Machine-learning estimates, not calculations

crystal  symmetry  case  theory  result
germanium  -  Li_{i}–O_{i}  ML-HSE  binding energy Eb for (Li_{i}–O_{i})⁺ from Li_{i}⁺ + O_{i}⁰ (energy released on pairing) 0.38 eV
A-lanthanum oxide  -  Ge_{La}–Ni_{La}  ML-estimated HSE  binding energy Eb for (Ge_{La}–Ni_{La})²⁻ from Ge_{La}⁻ + Ni_{La}⁻ (energy released on pairing) 0.36 eV
ordered Hf0.5Zr0.5O2  Pc  Ti_{Hf}–W_{Zr}, an ordered alloy  ML-estimated HSE  binding energy Eb for (Ti_{Hf}–W_{Zr})²⁺ from Ti_{Hf}⁰ + W_{Zr}²⁺ (energy released on pairing) 0.3 eV
tetragonal strontium titanate  -  Ge_{Sr}–N_{O}  ML-HSE  binding energy Eb for (Ge_{Sr}–N_{O})⁶⁺ from Ge_{Sr}²⁺ + N_{O}⁴⁺ (energy released on pairing) 0.74 eV
rhombohedral lanthanum aluminate  -  P_{La}–Fe_{i}  ML-estimated HSE  binding energy Eb for (P_{La}–Fe_{i})⁴⁺ from P_{La}²⁺ + Fe_{i}²⁺ (energy released on pairing) 0.72 eV
wurtzite AlN  P63mc  La on Al's site next to Li on Al's site  ML-predicted HSE  binding energy Eb for (La_{Al}–Li_{Al})²⁺ from La_{Al}⁺ + Li_{Al}⁺ (energy released on pairing) 1.03 eV
α-alumina  -  F_{O}–Te_{O}  ML-estimated HSE  binding energy Eb for (F_{O}–Te_{O})⁴⁺ from F_{O}⁺ + Te_{O}³⁺ (energy released on pairing) -0.56 eV
rutile titanium dioxide  P4_2/mnm  C_{O}–Fe_{Ti}  surrogate HSE  binding energy Eb for (C_{O}–Fe_{Ti})²⁻ from C_{O}⁻ + Fe_{Ti}⁻ (energy released on pairing) 0.22 eV
rutile germanium dioxide  -  B_{Ge}–Sb_{Ge}  ML-HSE  binding energy Eb for (B_{Ge}–Sb_{Ge})⁰ from B_{Ge}⁻ + Sb_{Ge}⁺ (energy released on pairing) 0.63 eV
alpha-quartz silica  -  S_{O}–Fe_{i}  estimated HSE  binding energy Eb for (S_{O}–Fe_{i})⁰ from S_{O}⁰ + Fe_{i}⁰ (energy released on pairing) 0.33 eV
o-hafnium oxide  Pca2_1  Mo_{Hf}–C_{i}  ML-HSE  binding energy Eb for Fermi level at the host's own trapped hole's level (energy released on pairing) -1.21 eV
ceria (CeO2)  Fm-3m  Ca on Ce's site next to interstitial C  surrogate HSE  binding energy Eb for neutral defects (energy released on pairing) 4.77 eV
gallium nitride  -  N_{Ga}–Sc_{Ga}  ML-predicted HSE  binding energy Eb for (N_{Ga}–Sc_{Ga})²⁺ from N_{Ga}²⁺ + Sc_{Ga}⁰ (energy released on pairing) 0.46 eV
gallium arsenide  -  Te_{As}–Li_{i}  ML-estimated HSE  binding energy Eb for (Te_{As}–Li_{i})²⁺ from Te_{As}⁺ + Li_{i}⁺ (energy released on pairing) -0.34 eV
zinc blende SZn  -  tellurium at the sulfur position next to boron at the zinc position  ML-HSE  binding energy Eb for neutral defects (energy released on pairing) 0.6 eV
cubic boron nitride  -  H_{i}–Na_{i}  ML-HSE  binding energy Eb for EF at the VBM (energy released on pairing) -0.14 eV
4H-SiC  P63mc  Mg on Si's site next to Pd on Si's site  ML-HSE  binding energy Eb for EF at midgap (energy released on pairing) -0.2 eV
baddeleyite (zirconia)  -  Va_{Zr}–F_{i}  surrogate HSE  binding energy Eb for Fermi level at the host's own trapped hole's level (energy released on pairing) 0.25 eV
2H-WS2  P63/mmc  vacancy of S next to interstitial vanadium (V, which isn't a vacancy)  estimated HSE  binding energy Eb for neutral defects (energy released on pairing) 2.1 eV
cubic scandium oxide  -  As_{O}–Na_{i}  surrogate HSE  binding energy Eb for EF at midgap (energy released on pairing) 0.61 eV
β-Si3N4  P63/m  Na on Si's site next to Ti on Si's site  ML-estimated HSE  binding energy Eb for EF at the CBM (energy released on pairing) -1.76 eV
IGZO  P2/m  Ba_{Ga}–Sn_{Ga}, an ordered alloy  surrogate HSE  binding energy Eb for (Ba_{Ga}–Sn_{Ga})⁺ from Ba_{Ga}⁰ + Sn_{Ga}⁺ (energy released on pairing) 0.13 eV
hafnium silicate  I4_1/amd  C_{Si}–Fe_{Si}  ML-HSE  binding energy Eb for (C_{Si}–Fe_{Si})³⁺ from C_{Si}⁺ + Fe_{Si}²⁺ (energy released on pairing) -0.32 eV
disilicon dinitride oxide  Cmc2_1  Mo_{Si}–P_{O}  ML-HSE  binding energy Eb for (Mo_{Si}–P_{O})⁺ from Mo_{Si}⁺ + P_{O}⁰ (energy released on pairing) 2.05 eV
diamond cubic Si  Fd-3m  Sb on Si's site next to interstitial Co  ML-HSE  binding energy Eb for (Sb_{Si}–Co_{i})⁺ from Sb_{Si}⁺ + Co_{i}⁰ (energy released on pairing) -0.11 eV
c-indium oxide  -  Be_{In}–Zr_{In}  ML-estimated HSE  binding energy Eb for neutral defects (energy released on pairing) 1.99 eV
magnesium oxide  -  B_{Mg}–Te_{O}  ML-HSE  binding energy Eb for (B_{Mg}–Te_{O})⁵⁺ from B_{Mg}⁺ + Te_{O}⁴⁺ (energy released on pairing) 1.61 eV
2H-molybdenum disulfide  P6_3/mmc  Cu_{Mo}–Va_{Mo}  ML-predicted HSE  binding energy Eb for (Cu_{Mo}–Va_{Mo})⁰ from Cu_{Mo}⁰ + Va_{Mo}⁰ (energy released on pairing) 1.57 eV
monoclinic gallium oxide  -  Al_{Ga}–N_{O}  surrogate HSE  binding energy Eb for (Al_{Ga}–N_{O})³⁺ from Al_{Ga}⁰ + N_{O}³⁺ (energy released on pairing) -0.31 eV
indium phosphide  -  O_{P}–Ta_{In}  surrogate HSE  binding energy Eb for (O_{P}–Ta_{In})⁺ from O_{P}⁰ + Ta_{In}⁺ (energy released on pairing) 0.75 eV
cubic boron arsenide  -  Mg_{B}–Si_{As}  ML-predicted HSE  binding energy Eb for neutral defects (energy released on pairing) 0.08 eV
gallium antimonide  -  Va_{Sb}–F_{i}  surrogate HSE  binding energy Eb for (Va_{Sb}–F_{i})²⁻ from Va_{Sb}⁻ + F_{i}⁻ (energy released on pairing) 0.88 eV